Surrogate-model predictions

{"compound": "film of TiAl₃(112) on BaZrO₃(100)", "method": "ML-r2SCAN+rVV10", "remark": "this method failed a lab check: work of separation", "ideal work of separation (W_sep) [J/m²]": 1.15}
{"compound": "film of Mg(0001) on V₂MoO₈(010)", "method": "ML-r2SCAN+rVV10", "remark": "this method failed a lab check: work of separation", "ideal work of separation (W_sep) [J/m²]": 3.01}
{"compound": "P-3m1 PtTe2(0001) on Pnma Pt2Ge3(001)", "method": "ML-r2SCAN+rVV10", "ideal work of separation (W_sep) [J/m²]": 0.84}
{"compound": "film of ScAs(100) on NbGa₃(001)", "method": "ML-r2SCAN+rVV10", "ideal work of separation (W_sep) [J/m²]": 2.23}